According to ML-r2SCAN+rVV10, a CuAu (101) coating on O-terminated PtCoO2 (0001) (delafossite structure) (remark: this method failed a lab check) has an interfacial work of separation of 2.37 J/m². At the ML-r2SCAN level, a (001) slab of sodium niobium oxide (NaNb2O4) (space group Imm2) shows a surface energy of 0.76 J/m². According to ML-r2SCAN+rVV10, Cs3Y3PuSe8 (space group R-3m) has an estimated band gap of 0.67 eV. According to ML-r2SCAN+rVV10 with HSE06 band edges, N replacing S (N_S) in ordered In0.5Al0.5S (space group Cc) (remark: further charges may be stable) has a (-/0) CTL above the VBM of 0.17 eV. According to ML-r2SCAN, YGa deposited on GaP (001) has an interface energy of -0.52 J/m². According to ML-r2SCAN, a (001) slab of strontium aluminum nitride (Sr2AlN) (space group Pnma) has an electron work function of 2.53 eV. At the ML-r2SCAN level, Co76Hf8Zr8B8 amorphous alloy (remark: a learned potential made the glass) shows a density ρ of 9.24 g/cm³. According to ML-r2SCAN, Ni2MnIn (space group Cm) has an enthalpy of formation of -0.16 eV atom⁻¹. At the ML-r2SCAN level, the a-SiO2/Pb3Sc interface (remark: a learned potential made the glass; this method failed a lab check) shows a metal gate effective work function of 3.91 eV. At the ML-HSE06+SOC level, the junction between In0.75Al0.25As0.3125P0.125Sb0.5625 and CdS0.1875Te0.8125, strained to CdTe (001) (remark: this method failed a lab check) shows a band offset VBM(In0.75Al0.25As0.3125P0.125Sb0.5625) − VBM(CdS0.1875Te0.8125) of 0.54 eV. At the ML-HSE06+SOC level, the junction between GaAs0.4375P0.5625 and Al0.1875Ga0.8125As, strained to InP (001) (remark: this method failed a lab check) shows a band offset VBM(GaAs0.4375P0.5625) − VBM(Al0.1875Ga0.8125As) of 0.00 eV. According to ML-r2SCAN+rVV10, P6_3/mmc V2AlC (0001) on top of Fm-3m CaSe (100) (remark: this method failed a lab check) has an interfacial work of separation of 1.40 J/m². According to ML-DD-RSH-CAM, Sm replacing Bi (Sm_Bi) in BiB3O6 (space group P2_1/c) (remark: further charges may be stable; 4f levels left out) has a (0/+) CTL above the VBM of 1.01 eV. According to ML-r2SCAN, YPt2Al2 intermetallic (space group P4/nmm) has a free-carrier plasma frequency of 4.59 eV. At the ML-r2SCAN level, a neutral Ti vacancy defect (Vac_Ti) in titanium tungsten carbide (Ti4WC5) (space group I4/m) (Ti-rich chemical potentials) shows a defect formation energy of 6.18 eV. According to ML-r2SCAN+rVV10, a (112)-oriented GaP6N11 surface (space group Cm) has a valence band maximum below the vacuum level of 6.23 eV.